We used a machine-learned model to estimate what the named method would give for every value below; these are not calculations or measurements. Some random noise has been added.

Here the pair binding energy for one Hf atom in place of a host Si atom adjacent to substitutional Re in silicon (remark: all defects neutral) is given by ML-HSE06 as 1.66 eV.
Next is a layer of Pd(111) on a substrate of Mo2C(101) (ζ-Fe2N structure) with 13.0 H atoms per square nanometre sandwiched between them (remark: not checked against measurements), where ML-r2SCAN puts the work of separation after relaxation at 2.41 J/m².
For a vacancy on the Si sublattice in the first coordination shell of one Ca atom in place of a host N atom in orthorhombic Si2N2O, the ML-HSE06 binding energy (neutral pair relative to its separate neutral parts, positive if bound) is 7.5 eV.
With ML-r2SCAN+rVV10, the relaxed separation energy per unit area for NiAl(110) on VSi-ended V3Si(001) (A15 structure) with P at 9.2 atoms per nm² where the two meet (remark: this method has passed no lab check, and failed one on pairs that react) is about 1.8 J/m².
In ML-HSE06, the pair stabilization energy (energy saved by combining two neutral defects into a neutral complex) associated with the nearest-neighbour configuration of one Al atom in an interstitial position and an interstitial B atom in SiGe (F-43m) is 1.8 eV.
